Ba15AlZn2NiSn6 [P2/m] / ML-r2SCAN / predicted energy gap 0.00 eV
non-crystalline Ge₄₅Te₄Se₅₁ (at.%) / ML-r2SCAN with HSE06's shift (remark: a learned potential made the glass; this method failed a lab check) / predicted Tauc bandgap Eg 1.01 eV
amorphous Al79Mg21 oxynitride with 8% N / an ML model of a learned potential / density ρ 2.89 g/cm3
TiC(100)/1L SnS contact / ML-r2SCAN+rVV10 / ideal work of separation (unrelaxed) 0.70 J/m²
InTa₃N₆ [#57] / ML-r2SCAN / bulk modulus B0 238 GPa
Co(OH)F [#160] / ML-r2SCAN+U (remark: without LO-TO splitting) / highest-frequency Γ mode without LO–TO splitting 3343 cm^-1
Y₃TiO(221) [#221] / ML-r2SCAN / WF 3.20 eV
Fe₃ZnGe₂ [#191] / ML-r2SCAN / shear elastic modulus 74 GPa
CaTiO₃/Sr₀.₅Pb₀.₅Sn₀.₇₅Ge₀.₂₅O₃ heterojunction (substrate: SrTiO₃(001)) / an ML model of a dielectric-dependent hybrid with spin–orbit coupling (remark: this method failed a lab check) / valence band lineup (CaTiO₃ measured from Sr₀.₅Pb₀.₅Sn₀.₇₅Ge₀.₂₅O₃) -0.62 eV
Nb3S [P42/nbc] / ML-r2SCAN / αV/3 at 300 K 8.0 ppm/°C
Ta₂B/Si(110) Schottky junction, with interfacial Sr / ML-r2SCAN with HSE06 band edges (remark: this method failed a lab check) / Ec − EF at the interface 0.30 eV
Ba₄Bi₂N(100) [#139] / ML-r2SCAN / WF 2.48 eV
non-crystalline In₁₂Ge₃₃Te₅₅ (at.%) / ML-r2SCAN with HSE06's shift (remark: a learned potential made the glass; this method failed a lab check) / predicted Tauc bandgap Eg 0.45 eV
HfCrSn2 [Pbam] / ML-r2SCAN / shear elastic modulus 57 GPa
CsHB2P2O9 [P21/c], (100) surface, from the bulk band edges / ML-r2SCAN / VBM depth below vacuum 7.83 eV
Li8CeZn2SnSe10 [P-3m1] / ML-r2SCAN / bulk modulus B0 38.5 GPa
Ag2Li8O5 [C2/m] / ML-r2SCAN / enthalpy of formation -1.61 eV per atom
C₆H₁₃Cl₂NO₅(101̄) [#4], from the bulk band edges / ML-HSE06 / VBM depth below vacuum 7.43 eV
cubic CuBr(110) on a cubic Rb₂Te(111) substrate, coincidence cell 2 / ML-r2SCAN+rVV10 (remark: this method failed a lab check) / ideal work of separation 0.26 J/m²
ThTiO₄(010) [#13] / ML-r2SCAN / surface energy per unit area 1.03 J/m²
LaAgAu₆ [#123] / ML-r2SCAN / plasma energy 4.80 eV
non-crystalline Sb₂₉Te₂₇Se₄₄ (at.%) / ML-r2SCAN+rVV10 (remark: a learned potential made the glass) / elastic modulus 19.8 GPa
interface between CuAu(101) and Ca-ended CaTiO₃(010) / ML-r2SCAN+rVV10 (remark: this method failed a lab check) / ideal work of separation 0.89 J/m²
Cs₂PdH₄(310) [#136] / ML-r2SCAN+rVV10 / surface energy per unit area 0.26 J/m²
a-Dy₀.₈Hf₀.₂O₁.₆/1L WSe₂ / ML-r2SCAN with hybrid band edges (remark: a learned potential made the glass; this method failed a lab check; 4f levels left out) / electron injection barrier 2.57 eV
FrNiAlF₆ [#74] / ML-r2SCAN+U / mh* 9.9 m_0
Hf2CuGe4 [Cmcm] / ML-r2SCAN / predicted energy gap 0.00 eV
amorphous In8Se66S26 / ML-r2SCAN+rVV10 (remark: a learned potential made the glass) / density ρ 3.92 g/cm3
VPd2 on F-terminated diamond(110) / ML-r2SCAN / areal energy density of the interface -3.02 J/m²
ScPd₂Ga/4H-SiC(0001̄) Schottky junction / ML-r2SCAN with HSE06 band edges (remark: this method failed a lab check) / Ec − EF at the interface 1.49 eV
interface between TiN(001) and polar orthorhombic hafnia-type ZrO₂(110) / ML-r2SCAN+rVV10 (remark: this method failed a lab check) / ideal work of separation 1.50 J/m²
hexagonal InGaO₃(112̄0)/cubic PbSe(100) heterointerface / ML-r2SCAN+rVV10 with HSE06 band edges / valence band lineup (InGaO₃ measured from PbSe) -2.78 eV